Formula & Method & Remark & Total dielectric constant (electronic + ionic) \\
\hline
amorphous Ge17Zn11Se72 & ML-r2SCAN & a learned potential made the glass & 9 \\
amorphous Sb7Ge10Te75Se8 & ML-r2SCAN & a learned potential made the glass & 33 \\